Surrogate-model predictions for materials that may not exist (not simulated directly)

At the ML-DFT-r2SCAN level, a neutral germanium vacancy in MAX-phase V2GeC (in the germanium-rich limit) shows a formation energy E_f of 1.19 eV.